Estimates, from a fitted model

# ML-estimated formation enthalpy per atom [eV/atom]; ML-estimated melting temperature T_m [kelvin]; ML-estimated thermal conductivity [W/(m K)]; ML-estimated Debye temperature [kelvin]
B2Se3 -0.23 760 9 204
In4SiO4 -1.67 1000 2.3 270
TiBIn -0.58 1900 32 464
InCl3 -1.40 680 1.7 166
K2FeF6 -2.69 780 1.7 253
NaScI4 -1.40 780 0.77 128
TbBrO -3.27 1700 3.1 239
Na2Si3O7 -2.94 1300 3.2 601
Hf4Pd -0.31 1800 14 233
SiAg3 0.04 1000 48 251
NdMoAs3 -0.78 1600 6.2 301
Sn2P -0.13 740 19 248
Cu3XeNi3 -0.01 1200 56 302
Tb4Sc3Co2 -0.20 1100 1.4 198
Ca2HgN2 -0.67 1500 4.9 329
NbIO2F2 (space group Pca21, no. 29) -2.24 770 1.3 234